ML estimates for possibly hypothetical materials.

ML-DFT (r2SCAN) run on AgCr₃Br₆ (space group Cmmm) finished: estimated band gap = 0.1 eV